Output of a DFT surrogate (not calculations).

tetragonal La2AlRhNi4 [#139] was studied in ML-r2SCAN, where its bulk modulus equals 101 GPa.
Within ML-r2SCAN+rVV10, VMoSe3 in bilayer form (remark: this method failed a lab check) is found to have a work of separation of 0.356 J/m².